Predictions of a model fitted to DFT (not simulated directly).

At the ML-r²SCAN+rVV10 level, amorphous Sr52Ta34Y9Al5 oxide (remark: a learned potential made the glass) shows a Young's modulus of 69 GPa.
According to ML-r²SCAN+rVV10, amorphous 73.5SiO₂–18.4CaO–8.1P₂O₅ (mol%) (remark: a learned potential made the glass) has a Young's modulus of 60 GPa.